Machine-learning estimates, not calculations

{"formula": "indium monophosphide", "sg": "F-43m", "case": "Hf hopping between interstitial positions, zinc-blende, 1+ charge state", "xc": "ML-r2SCAN", "migration barrier [eV]": 1.68}
{"formula": "beta-Si3N4", "sg": "P63/m", "case": "Ba on Si's site next to interstitial Na", "xc": "ML-estimated HSE06", "binding energy Eb for (Ba_{Si}–Na_{i})^1- from Ba_{Si}^2- + Na_{i}^1+ (> 0 is attractive) [eV]": 1.83}
{"formula": "tetragonal strontium titanium trioxide", "sg": "I4/mcm", "case": "Te_{O}-Zr_{Ti} complex", "xc": "ML-estimated HSE06", "binding energy Eb for (Te_{O}–Zr_{Ti})^4+ from Te_{O}^4+ + Zr_{Ti}^0 (> 0 is attractive) [eV]": 0.01}
{"formula": "wurtzite AlN", "sg": "P63mc", "case": "C on Al's site next to Zr on Al's site", "xc": "estimated HSE06", "binding energy Eb for (C_{Al}–Zr_{Al})^1+ from C_{Al}^0 + Zr_{Al}^1+ (> 0 is attractive) [eV]": 1}
{"formula": "monoclinic hafnium(IV) oxide", "case": "Cu_{i}-F_{i} complex", "xc": "ML-predicted HSE06", "binding energy Eb for Fermi level at the host's own trapped hole's level (> 0 is attractive) [eV]": -0.32}
{"formula": "hexagonal lanthanum sesquioxide", "sg": "P-3m1", "case": "Cd_{La}-Y_{La} complex", "xc": "ML-predicted HSE06", "remark": "shallow levels aren't counted", "(1-/0) charge transition level above the VBM [eV]": 0.81}
{"formula": "zincblende cadmium(II) telluride", "case": "Be_{Cd}-Ge_{Cd} complex", "xc": "ML-HSE06", "remark": "shallow levels aren't counted", "(0/2+) charge transition level above the VBM [eV]": 0.84}
{"formula": "α-tin(II) oxide", "sg": "P4/nmm", "case": "Al_{Sn}-F_{O} complex", "xc": "surrogate HSE06", "binding energy Eb for neutral defects (> 0 is attractive) [eV]": 0.69}